Neural-network predictions for materials that may not exist (not calculations):

ML-r2SCAN+rVV10 gives a film of hexagonal InN(0001)B on orthorhombic PtGe(001), fit 3 (remark: this method failed a lab check) a work of separation of 2.3 J/m².
ML-DFT-r2SCAN predicts that CoNi2Ga7 intermetallic (I4/mmm) has a plasma frequency of 5.7 eV.